Surrogate-model predictions

ML-estimated r2SCAN+rVV10 gives a film of Pnnm CuSe$_2$(010) on I4/mcm Cr$_5$B$_3$(001) a work of separation W$_{sep}$ of 4.06 J m⁻². ML-estimated r2SCAN+rVV10 predicts that a film of P$\bar{3}$m1 TiTe$_2$(0001) on P4/mmm TiAl(101) has a work of separation W$_{sep}$ of 1.23 J m⁻². ML-estimated r2SCAN+rVV10 gives a film of P2$_1$/c As$_2$Se$_3$(010) on P4/nmm BaZrN$_2$(001) a work of separation W$_{sep}$ of 0.59 J m⁻². ML-estimated r2SCAN+rVV10 gives a film of Pm$\bar{3}$m KMgH$_3$(110) on F$\bar{4}$3m ZnSe(110) a work of separation W$_{sep}$ of 0.99 J m⁻². ML-estimated r2SCAN+rVV10 predicts that a film of I$\bar{4}$2m V$_3$S(110) on C2/c ZrMo$_2$O$_8$(001) (remark: this method failed a lab check: work of separation) has a work of separation W$_{sep}$ of 2.3 J m⁻². ML-estimated r2SCAN+rVV10 gives Fm-3m ScS(100) on P4/mbm YB4(001) a work of separation W$_{sep}$ of 3.14 J m⁻². ML-estimated r2SCAN+rVV10 predicts that a film of P4$_2$/mnm MoO$_2$(100) on Pmmn Cu$_3$Al(100) has a work of separation W$_{sep}$ of 1.4 J m⁻². ML-estimated r2SCAN+rVV10 predicts that a film of Pm$\bar{3}$m RbCaF$_3$(110) on Fm$\bar{3}$m LiI(110) has a work of separation W$_{sep}$ of 0.89 J m⁻². ML-estimated r2SCAN+rVV10 predicts that a film of Im$\bar{3}$m Li(110) on Pm$\bar{3}$m YAg(100) has a work of separation W$_{sep}$ of 1.59 J m⁻². ML-estimated r2SCAN+rVV10 gives a film of Fd$\bar{3}$m Si(110) on P$\bar{4}$m2 AlGaAs$_2$(100) [zincblende (110)] a work of separation W$_{sep}$ of 2.46 J m⁻². ML-estimated r2SCAN+rVV10 gives I-42m Cu2CdSnS4(001) on Pca21 HfO2(100) a work of separation W$_{sep}$ of 0.45 J m⁻². ML-estimated r2SCAN+rVV10 gives a film of Fm$\bar{3}$m Pt(111) on P$\bar{3}$m1 CaMg$_2$As$_2$(0001) (remark: this method failed a lab check: work of separation) a work of separation W$_{sep}$ of 2.21 J m⁻².